PdSc3Si3 (Pnma), neutral Sc vacancy defect (Vac_Sc) by ML-DFT (r2SCAN) => ΔM_tot per vacancy 0.003 μ_B
O3SrTi (I4/mcm), neutral O vacancy defect (Vac_O) by ML-DFT (r2SCAN) => ΔM_tot per vacancy 0.006 μ_B
YPd3B (Pm-3m), neutral Y vacancy by ML-DFT (r2SCAN) => ΔM_tot per vacancy 0.001 μ_B
NiTa8Se8 (Pnma), neutral Se vacancy by ML-DFT (r2SCAN) => ΔM_tot per vacancy 0.003 μ_B